Estimates, from a fitted model

For each compound: ML-estimated average atomic volume [Å³]; ML-estimated thermal conductivity [W/m·K]; ML-estimated formation enthalpy [eV/at.]
Ni2AlTi2Sb, 16.16 6.9 -0.65
KPPbO4, 15.51 1.43 -2.23
Tm3SiN4F, 12.25 3.47 -2.20
V2TbNa2CsO8 [P-3m1], 15.81 1.90 -2.72
Ca2Sm5Sb5F, 28.7 1.90 -1.52
Cs4GeP4O12, 18.21 1.22 -2.46
NiIn2Ba, 25.4 16.5 -0.42
AsCNO2F2, 14.61 1.68 -1.18
Fe5Cs3P6O24, 14.63 3.38 -2.31
NiH2S2, 13.14 5.01 -0.33
ScDy, 28.1 11.4 -0.09
ZnNi2As2O8, 11.30 3.62 -1.51
Ca4NaB3N6, 13.51 4.04 -1.24
Si13H3Se2N2S2, 18.96 3.77 -0.23
K2BaVC2O7, 14.33 1.83 -2.26
NClO3, 15.81 1.72 -0.08